Wherever a method is named below, the value is a machine-learned estimate of what it would give, not a calculation or measurement. Some random noise has been added.

The ML-predicted r²SCAN value of the segregation energy (dopant energy at the best interface site minus that inside the semiconductor) for Al at a site normally held by Si at the buried interface of VN-covered Si(110) (remark: an idealized interface) is -2.1 eV.
As for a single Ge atom replacing Si located at the Si(001)/a-Mg<sub>0.8</sub>Al<sub>0.2</sub>O<sub>1.1</sub> boundary (remark: an idealized interface; a learned potential made the glass), the bulk-to-interface segregation energy with ML-predicted r²SCAN comes out at -0.1 eV.
Checked the ML-predicted r²SCAN interface segregation energy (referenced to the dopant inside the semiconductor, negative if the best interface site attracts it) for an interstitial W atom at the interface that Si(110) forms with Ti<sub>3</sub>Pd<sub>5</sub> (remark: an idealized interface) and got about -1.6 eV.
System: a single W interstitial attached to the vacancy-dopant cluster GaV in diamond cubic Si (remark: all defects neutral); functional: ML-predicted HSE06; interstitial-to-cluster binding energy: 3.0 eV.
For the work of separation for the Au(111)/C49-type TiSi<sub>2</sub>(001) interface with O at an areal density of 6.7 nm^-2 (remark: not checked against measurements), the ML-predicted r²SCAN value is 0.55 J m⁻².
The predicted binding energy for neutral defects (positive means attraction) for a nearest-neighbor Y$_{\mathrm{Si}}$–Zr$_{\mathrm{i}}$ pair in Si, using ML-predicted HSE06, is 2.5 eV.
With the ML-predicted r2SCAN+rVV10 functional, the relaxed work of separation (impurity left on the energetically preferred surface) for Pt(001) on Pd<sub>2</sub>Si(11-21) with 7.5e14 N atoms per square centimetre trapped beneath the film (remark: this method has passed no lab check, and failed one on pairs that react) works out to 2.2 J m⁻².
Within the ML-predicted r2SCAN+rVV10 approximation, the interfacial work of separation (both surfaces relaxed, impurity retained by the one that binds it more strongly) for the Sn(100)/LaOBr(001) interface with H at 7.8 atoms per nm² (remark: this method failed a lab check: a work of adhesion's change between two substrates) takes the value about 0.5 J m⁻².
As for C on O's site next to interstitial O in rhombohedral LaAlO3 (R-3c), the binding energy of the complex for neutral pair from neutral constituents (positive if bound) with ML-predicted HSE06 comes out at 2.60 eV.
The short answer is that the ML-predicted HSE06 overall binding energy for the dopant-decorated vacancy As2SiV in diamond-cubic Ge (Fd-3m, cubic) (remark: all defects neutral) is 3.0 eV.
Within ML-predicted HSE06, the binding energy of the complex (positive means attraction) for neutral defects for silicon substituting for boron complexed with a vanadium interstitial in cubic boron arsenide (F-43m) comes to 0.2 eV.
The pairing energy for neutral pair from neutral constituents (energy released on pairing) that ML-predicted HSE06 assigns to the zinc-chlorine pair (Zn_Ga–Cl_N) in alpha-GaN is 4.1 eV.
Using ML-predicted HSE06, we find that the cumulative binding energy for the vacancy-dopant cluster SnSV in α-Ge (remark: all defects neutral) is 2.6 eV.
According to ML-predicted HSE06, the Eb for neutral defects (energy cost of separating the pair) for a Nb–Ge defect pair (NbSi–GeSi) in silicon-I equals -0.2 eV.
According to ML-predicted HSE06, the association energy (neutral pair from neutral constituents, positive = bound) for a vacancy of P next to interstitial Na in zinc-blende InP (F-43m) equals 1.05 eV.
The binding energy (positive if they attract) (between neutral defects) obtained with ML-predicted HSE06 for a Bi_N-As_N pair in β-trisilicon tetranitride is -0.31 eV.
The binding energy of the complex (neutral pair from neutral constituents, positive = bound) for Ag$_{\mathrm{i}}$–N$_{\mathrm{O}}$ in antiferrodistortive SrTiO$_{3}$, according to ML-predicted HSE06, is about 2.95 eV.
